Machine-learning estimates, not calculations

We ran surrogate r2SCAN+rVV10 on a dimolybdenum nitride (001) (I41/amd)/CoSn (10-10) (P6/mmm) stack and found that its separation work is 2.91 J/m^2.
We ran surrogate r2SCAN+rVV10 on a titanium aluminide (101) (P4/mmm)/zinc sulfide (110) (F-43m) stack (remark: this method failed a lab check: work of separation) and found that its separation work is 1.56 J/m^2.
When a Co2FeSi (111) (Fm-3m)/titanium (0001) (P63/mmc) stack is calculated with surrogate r2SCAN+rVV10, the separation work is 5.34 J/m^2.
When a tantalum diarsenide (20-1) (C2/m)/V3B4 (001) (Immm) stack is calculated with surrogate r2SCAN+rVV10, the separation work is 3.49 J/m^2.